Pt2Si on SiGe(001) by ML-r2SCAN meta-GGA => specific interfacial energy 0.57 J m-2
Ge(001) contacted by PtSn by ML-r2SCAN meta-GGA => specific interfacial energy 0.69 J m-2
O-terminated diamond(110) contacted by PtAl₂ by ML-r2SCAN meta-GGA => specific interfacial energy -2.99 J m-2
diamond(001) contacted by W by ML-r2SCAN meta-GGA => specific interfacial energy 4.42 J m-2
BP(110) contacted by CoAl by ML-r2SCAN meta-GGA => specific interfacial energy 2.10 J m-2
Ga₂AsSb(001) contacted by Ag by ML-r2SCAN meta-GGA => specific interfacial energy 0.68 J m-2
CdSe(0001̄) contacted by Au₃In by ML-r2SCAN meta-GGA => specific interfacial energy 0.30 J m-2
Si(001) contacted by Ti₅Sn₃ by ML-r2SCAN meta-GGA => specific interfacial energy 0.17 J m-2
GaN(0001̄) contacted by Li by ML-r2SCAN meta-GGA => specific interfacial energy 0.09 J m-2
GaP(110) contacted by Mo₂C by ML-r2SCAN meta-GGA => specific interfacial energy 1.51 J m-2
TaV2 on SiGe(001) by ML-r2SCAN meta-GGA => specific interfacial energy 0.25 J m-2
O-terminated diamond(111) contacted by Ga by ML-r2SCAN meta-GGA => specific interfacial energy -3.98 J m-2
Tb on 4H-SiC(0001) by ML-r2SCAN meta-GGA => specific interfacial energy 0.70 J m-2
CdTe(001) contacted by IrSn₂ by ML-r2SCAN meta-GGA => specific interfacial energy 0.80 J m-2
Ge(001) contacted by Y₅Sn₃ by ML-r2SCAN meta-GGA => specific interfacial energy -0.48 J m-2
α-Ga₂O₃(112̄0) contacted by Nb₆C₅ by ML-r2SCAN meta-GGA => specific interfacial energy -0.51 J m-2
Rh2Ge on GaP(001) by ML-r2SCAN meta-GGA => specific interfacial energy 0.64 J m-2
Zr on In2AsP(001) by ML-r2SCAN meta-GGA => specific interfacial energy -1.96 J m-2
Si(001) contacted by VIr₃ by ML-r2SCAN meta-GGA => specific interfacial energy -0.12 J m-2
AlSb(110) contacted by NbCr₂ by ML-r2SCAN meta-GGA => specific interfacial energy 0.87 J m-2
Si(111) contacted by MnNi₃, with Ti segregation by ML-r2SCAN meta-GGA => specific interfacial energy -0.16 J m-2
β-Ga₂O₃(100) contacted by RuB₂ by ML-r2SCAN meta-GGA => specific interfacial energy 1.33 J m-2
AlN(101̄0) contacted by LuSi by ML-r2SCAN meta-GGA => specific interfacial energy 1.85 J m-2
Si(110) contacted by MoB, with Pd segregation by ML-r2SCAN meta-GGA => specific interfacial energy 1.05 J m-2
NiSb2 on Ge(111) by ML-r2SCAN meta-GGA => specific interfacial energy 0.66 J m-2
HfPd3 on ZnS(001) by ML-r2SCAN meta-GGA => specific interfacial energy 1.13 J m-2
InGaAs₂(001) contacted by YTe by ML-r2SCAN meta-GGA => specific interfacial energy -0.35 J m-2
AlN(0001) contacted by LaPb₃ by ML-r2SCAN meta-GGA => specific interfacial energy 1.30 J m-2
ZnO(0001) contacted by Rh₂Si by ML-r2SCAN meta-GGA => specific interfacial energy 1.02 J m-2
Si(110) contacted by ZrNi by ML-r2SCAN meta-GGA => specific interfacial energy -0.32 J m-2
ZnO(0001̄) contacted by VSi₂ by ML-r2SCAN meta-GGA => specific interfacial energy 0.11 J m-2
GaN(0001̄) contacted by Nb₃Ir by ML-r2SCAN meta-GGA => specific interfacial energy 1.11 J m-2